formula & space group & system & functional & remark & VBM depth below vacuum [eV] \\
\hline
rhombohedral SGeO₃(101̄1) slab & R3̄ & from the bulk band edges & ML-r²SCAN & - & 6.4 \\
orthorhombic YLu₃O₆(110) slab & Cmc2₁ & from the bulk band edges & ML-r²SCAN & - & 5.3 \\
orthorhombic YCa₂SbN₄(110) slab & Pmn2₁ & from the bulk band edges & ML-HSE & - & 3.8 \\
CaSe2F10 & C2/c & (100) surface, from the bulk band edges & ML-r²SCAN+rVV10 & - & 8.5 \\
Sn5Nb2O9(O2) & C2/c & (110) surface, from the bulk band edges & ML-r²SCAN & - & 5.2 \\
Zn2LaTaN4 & Pmn21 & (110) surface, from the bulk band edges & ML-HSE & - & 4.4 \\
Li8Br3ClO2 & P1 & (010) surface, from the bulk band edges & ML-r²SCAN+rVV10 & - & 6.2 \\
tetragonal ZnAcPO(102) slab & P4/nmm & from the bulk band edges & ML-HSE & - & 4.0 \\
rhombohedral TiTm₂O₅(112̄0) slab & R3m & from the bulk band edges & ML-r²SCAN & 4f levels left out & 5.9 \\
monoclinic Al₄SrO₇(010) slab & C2/c & from the bulk band edges & ML-HSE & - & 7.0 \\
MgY2O4 & Pnma & (011) surface, from the bulk band edges & ML-HSE & - & 6.6 \\
tetragonal InMg₂NaSe₄(001) slab & I4̄2m & from the bulk band edges & ML-HSE & - & 6.6 \\